# Values estimated by a neural network for real and hypothetical materials

Task: estimate the ML-HSE result for trirutile Ta₂MgO₆ (110) (from the bulk band edges).
Answer: IP 8.63 eV

Q: What does ML-HSE give for ZnMgF₄ (001) (space group No. 12) (from the bulk band edges)?
A: The IP is 10.30 eV.

Task: estimate the ML-r²SCAN result for LaSiN₂F (110) (space group No. 63) (from the bulk band edges).
Answer: IP 4.15 eV

Q: What does ML-HSE give for La₂O₃ (111) (space group No. 206) (from the bulk band edges)?
A: The IP is 5.90 eV.

Q: What does ML-HSE give for TaLi₃O₄ (201̄) (space group No. 15) (from the bulk band edges)?
A: The IP is 7.55 eV.

Q: What does ML-r²SCAN give for TaBiO₄ (110) (space group No. 15) (from the bulk band edges)?
A: The IP is 5.60 eV.

Q: What does ML-HSE give for Ti₃Ca₂O₈ (110) (space group No. 212) (from the bulk band edges)?
A: The IP is 7.60 eV.

Q: What does ML-r²SCAN give for Ga₂MnSe₄ (102) (space group No. 111) (from the bulk band edges)?
A: The IP is 6.00 eV.